Estimated by a model fitted to DFT

wurtzite AlN (P63mc), As on N's site next to interstitial N / ML-estimated HSE06 (remark: shallow levels aren't counted) / (+/0) thermodynamic transition level above the valence band edge: 2.39 eV
ZrHfO4 (Pc, #7), nearest-neighbor Be_{Zr}–Co_{i} pair, chemically ordered alloy / surrogate HSE06 (remark: shallow levels aren't counted) / (3+/2+) thermodynamic transition level above the valence band edge: 0.82 eV
zinc-blende SiGe, nearest-neighbor N_{Si}–F_{i} pair, chemically ordered alloy / ML-predicted HSE06 (remark: shallow levels aren't counted) / (-/2-) thermodynamic transition level above the valence band edge: 0.99 eV
Si, nearest-neighbor Co_{i}–Ni_{i} pair / surrogate HSE06 (remark: shallow levels aren't counted) / (+/0) thermodynamic transition level above the valence band edge: 1.02 eV
3C-SiC (F-43m), Be on Si's site next to N on Si's site / ML-estimated HSE06 (remark: shallow levels aren't counted) / (+/0) thermodynamic transition level above the valence band edge: 0.05 eV
corundum (Al2O3), nearest-neighbor N_{O}–P_{Al} pair / ML-predicted HSE06 (remark: shallow levels aren't counted) / (-/3-) thermodynamic transition level above the valence band edge: 6.73 eV
2H-MoS2, nearest-neighbor Ca_{Mo}–I_{S} pair / estimated HSE06 (remark: shallow levels aren't counted) / (+/0) thermodynamic transition level above the valence band edge: 0 eV
wurtzite GaN (P63mc), interstitial H next to interstitial vanadium (V, which isn't a vacancy) / surrogate HSE06 (remark: shallow levels aren't counted) / (2+/+) thermodynamic transition level above the valence band edge: 2.03 eV
alpha-SnO (P4/nmm, #129), nearest-neighbor Hf_{Sn}–Co_{i} pair / ML-HSE06 (remark: shallow levels aren't counted) / (2+/+) thermodynamic transition level above the valence band edge: 0.41 eV
zinc-blende BN, nearest-neighbor Ba_{B}–C_{N} pair / ML-estimated HSE06 (remark: shallow levels aren't counted) / (3+/2+) thermodynamic transition level above the valence band edge: 0.06 eV
cubic Y2O3 (Ia-3, #206), nearest-neighbor v_{O}–Ni_{i} pair / ML-estimated HSE06 (remark: shallow levels aren't counted) / (4+/3+) thermodynamic transition level above the valence band edge: 1.04 eV
beta-Si3N4, nearest-neighbor Sn_{Si}–Ti_{Si} pair / estimated HSE06 (remark: shallow levels aren't counted) / (-/2-) thermodynamic transition level above the valence band edge: 4.51 eV
tetragonal SrTiO3 (I4/mcm), Ga on O's site next to interstitial N / ML-predicted HSE06 (remark: shallow levels aren't counted) / (2+/0) thermodynamic transition level above the valence band edge: 2.29 eV
monoclinic HfO2 (P21/c), Mn on Hf's site next to a vacancy of Hf / ML-predicted HSE06 (remark: shallow levels aren't counted) / (3-/4-) thermodynamic transition level above the valence band edge: 2.38 eV
monoclinic ZrO2 (P2_1/c, #14), nearest-neighbor Si_{Zr}–W_{Zr} pair / ML-predicted HSE06 (remark: shallow levels aren't counted) / (2+/+) thermodynamic transition level above the valence band edge: 3.24 eV
quartz (SiO2) (P3_221, #154), nearest-neighbor P_{Si}–Cu_{i} pair / ML-predicted HSE06 (remark: shallow levels aren't counted) / (0/2-) thermodynamic transition level above the valence band edge: 7.15 eV